Formula & Symmetry & Method & Remark & ω_max(Γ) [cm^-1] \\
\hline
orthorhombic Fe₁₅Mn₄O₂ & Cmmm & ML-r2SCAN & without LO-TO splitting & 459 \\
monoclinic TaSN & C2/m & ML-r2SCAN & without LO-TO splitting & 771 \\
tetragonal WK₄O₅ & I4 & ML-r2SCAN & without LO-TO splitting & 786 \\
tetragonal Ag₂In₂Te₃S & I-42d & ML-r2SCANh & without LO-TO splitting & 294 \\
trigonal HgCd₂Be₆Mg₃Te₁₂ & P3₂21 & ML-r2SCAN0 & without LO-TO splitting & 508 \\
monoclinic HfC₂N₄ & C2/c & ML-r2SCAN & without LO-TO splitting & 2296 \\
monoclinic Zr₂Ca₃Li₄N₆ & C2/m & ML-r2SCAN & without LO-TO splitting & 705 \\
monoclinic Na₂CdS₂O₈ & C2/c & ML-r2SCAN & without LO-TO splitting & 1211 \\
rhombohedral Lu₆TeO₁₂ & R-3 & ML-r2SCAN & without LO-TO splitting & 726 \\
tetragonal ZnSiSb₂ & I-42d & ML-r2SCAN+rVV10 & without LO-TO splitting & 353 \\
monoclinic Ac₂Hf₂SbNbO₁₂ & P2 & ML-PBE0 & without LO-TO splitting & 780 \\
V2CdTlTe4 & I-42m & ML-HSE06 & without LO-TO splitting & 239 \\
orthorhombic V₂Cd₂MgSe₈ & Imm2 & ML-r2SCAN & without LO-TO splitting & 364 \\
A15 RhV₃ & - & ML-r2SCAN & without LO-TO splitting & 342 \\
monoclinic Al₂Na₂O₃F₂ & C2/m & ML-r2SCAN & without LO-TO splitting & 849 \\
Ag2CrTe2F & P-3m1 & ML-r2SCAN & without LO-TO splitting & 276 \\
Co2Ir4Pd5Au7 & R3m & ML-r2SCAN & without LO-TO splitting & 232 \\
ZnO2 & C2/m & ML-r2SCAN+U & without LO-TO splitting & 952 \\
orthorhombic VRb₂CsSe₃S & Cmc2₁ & ML-r2SCAN+rVV10 & without LO-TO splitting & 462 \\
cubic ZnOsNi₆ & Fm-3m & ML-r2SCAN & without LO-TO splitting & 295 \\
triclinic ZrCaLi₄O₄ & P-1 & ML-r2SCAN & without LO-TO splitting & 632 \\
cubic SnCeBa₂O₆ & Fm-3m & ML-r2SCAN & without LO-TO splitting & 743 \\
triclinic Na₄CaC₃N₆ & P1 & ML-r2SCAN & without LO-TO splitting & 2113 \\
monoclinic ZnMgSr₄Ge₄O₁₄ & C2/c & ML-r2SCAN0 & without LO-TO splitting & 880 \\
trigonal Ba₃S₅H₄ & P-3m1 & ML-r2SCAN+rVV10 & without LO-TO splitting & 2975 \\
monoclinic CuRb₂KSe₅S & Pm & ML-r2SCAN+rVV10 & without LO-TO splitting & 377 \\
rhombohedral Gd₄Ni₃O₉ & R3 & ML-r2SCAN & without LO-TO splitting & 641 \\
Ni5In3 & Cmmm & ML-r2SCAN & without LO-TO splitting & 253 \\
tetragonal HgZnSi₂As₄ & I-4 & ML-r2SCANh & without LO-TO splitting & 399 \\
Cu3ScSe3 & R-3 & ML-r2SCAN & without LO-TO splitting & 240 \\
monoclinic Cr₂Ba₃O₈ & C2 & ML-r2SCAN+U & without LO-TO splitting & 859 \\
tetragonal MgCs₃H₅ & I4/mcm & ML-r2SCAN & without LO-TO splitting & 1336 \\